Machine-learning estimates, not calculations

BAs(111)B with a SnSe2(0001) overlayer | estimated r2SCAN+rVV10 | work of separation: 0.97 J/m²
Fd-3m Ti2C(110) on I4/mmm Pt2Si(101) | estimated r2SCAN+rVV10 | work of separation: 4.46 J/m²
Nb(110) with a Sc2C(01-11) overlayer | estimated r2SCAN+rVV10 | work of separation: 2.99 J/m²
Zn3Mo2O9(001) with a Ru(0001) overlayer | estimated r2SCAN+rVV10 (remark: this method failed a lab check: work of separation) | work of separation: 1.6 J/m²
Ta2N(11-2-1) with a TiSi(001) overlayer | estimated r2SCAN+rVV10 | work of separation: 3.35 J/m²
Na3OCl(100) with a hexagonal NbN(10-10) overlayer | estimated r2SCAN+rVV10 (remark: this method failed a lab check: work of separation) | work of separation: 1.5 J/m²
MgF2(100) with a MoSi2(101) overlayer | estimated r2SCAN+rVV10 (remark: this method failed a lab check: work of separation) | work of separation: 0.29 J/m²
C2/m CuAl(001) on P3121 IrGe4(10-11) | estimated r2SCAN+rVV10 | work of separation: 1.97 J/m²
LaCd(111) with a WC(10-10) overlayer | estimated r2SCAN+rVV10 | work of separation: 2.87 J/m²
R-3m Pt3Te4(0001) on P-3m1 SrZn2P2(0001) | estimated r2SCAN+rVV10 (remark: this method failed a lab check: work of separation) | work of separation: 0.8 J/m²
Pnma LaCrO3(100) on Fm-3m CaF2(110) | estimated r2SCAN+rVV10 | work of separation: 1.18 J/m²
CaCl2(010) with a TmAu(100) overlayer | estimated r2SCAN+rVV10 (remark: this method failed a lab check: work of separation) | work of separation: 0.69 J/m²